{"formula": "monoclinic Li₃Gd₂InS₆", "sg": "C2/m, monoclinic", "xc": "ML-r²SCAN shifted to the HSE06 gap", "static electronic birefringence": 0.087}
{"formula": "monoclinic Rb₂SrV₂CuO₈", "sg": "Pc, monoclinic", "xc": "ML-r²SCAN+U shifted to the HSE06 gap", "static electronic birefringence": 0.049}
{"formula": "rhombohedral FrRb₂TlCl₆", "sg": "R3̄, rhombohedral", "xc": "ML-r²SCAN+rVV10 shifted to the HSE06 gap", "static electronic birefringence": 0.0073}
{"formula": "Cs3Sb2Cl9", "sg": "P-3m1", "xc": "ML-r²SCAN+rVV10 shifted to the HSE06 gap", "static electronic birefringence": 0.0056}
{"formula": "rhombohedral Cs₂Rb₁₃InI₁₃Cl₃", "sg": "R3̄, rhombohedral", "xc": "ML-r²SCAN+rVV10 shifted to the HSE06 gap", "static electronic birefringence": 0.0028}
{"formula": "orthorhombic RbSbO₂", "sg": "Pbcm, orthorhombic", "xc": "ML-r²SCAN shifted to the HSE06 gap", "static electronic birefringence": 0.132}
{"formula": "orthorhombic Rb₃HfCd₂PbF₁₃", "sg": "Cmm2, orthorhombic", "xc": "ML-r²SCAN shifted to the HSE06 gap", "static electronic birefringence": 0.0069}
{"formula": "triclinic GaPOS₃", "sg": "P1, triclinic", "xc": "ML-r²SCAN shifted to the HSE06 gap", "static electronic birefringence": 0.197}
{"formula": "orthorhombic AgTiF₄", "sg": "Pnma, orthorhombic", "xc": "ML-r²SCAN+U shifted to the HSE06 gap", "static electronic birefringence": 0.050}
{"formula": "Ba8LiGaPb3O13", "sg": "P-1", "xc": "ML-r²SCAN shifted to the HSE06 gap", "static electronic birefringence": 0.0255}
{"formula": "monoclinic Na₂CeVCl₈", "sg": "P2/m, monoclinic", "xc": "ML-r²SCAN+U+rVV10 shifted to the HSE06 gap", "static electronic birefringence": 0.099}
{"formula": "TlAlI4", "sg": "P21/c", "xc": "ML-r²SCAN shifted to the HSE06 gap + SOC", "static electronic birefringence": 0.032}